A fitted model's guesses for known or invented materials

Q: What does ML-DFT-r2SCAN give for an amorphous SiO2/HfO2 gate stack with 75% C–25% Ra oxide dipole layer (remark: a learned potential made the glass; this method failed a lab check; the HfO2 is largely crystalline)?
A: The V_t shift is -1.007 V.

Q: What does ML-DFT-r2SCAN give for an amorphous SiO2/HfO2 gate stack with 50% La–50% Li oxide dipole layer (remark: a learned potential made the glass; this method failed a lab check; the HfO2 is largely crystalline)?
A: The V_t shift is -0.793 V.

Task: estimate the ML-DFT-r2SCAN result for an amorphous SiO2/HfO2 gate stack with 50% P–50% Y oxide dipole layer (remark: a learned potential made the glass; this method failed a lab check; the HfO2 is largely crystalline).
Answer: V_t shift -0.332 V

Task: estimate the ML-DFT-r2SCAN result for an amorphous SiO2/HfO2 gate stack with 75% Tb–25% Sc oxide dipole layer (remark: a learned potential made the glass; this method failed a lab check; the HfO2 is largely crystalline).
Answer: V_t shift -0.359 V

Task: estimate the ML-DFT-r2SCAN result for amorphous SiO2/HfO2 with an oxide layer of 75% La and 25% Sn (remark: a learned potential made the glass; this method failed a lab check; the HfO2 is largely crystalline).
Answer: V_t shift -0.525 V

Q: What does ML-DFT-r2SCAN give for an amorphous SiO2/HfO2 gate stack with 75% Lu–25% Tm oxide dipole layer (remark: a learned potential made the glass; this method failed a lab check; the HfO2 is largely crystalline)?
A: The V_t shift is -0.234 V.

Q: What does ML-DFT-r2SCAN give for an amorphous SiO2/HfO2 gate stack with 50% Gd–50% W oxide dipole layer (remark: a learned potential made the glass; this method failed a lab check; the HfO2 is largely crystalline)?
A: The V_t shift is -0.251 V.

Q: What does ML-DFT-r2SCAN give for an amorphous SiO2/HfO2 gate stack with 75% Ag–25% Ba oxide dipole layer (remark: a learned potential made the glass; this method failed a lab check; the HfO2 is largely crystalline)?
A: The V_t shift is -1.099 V.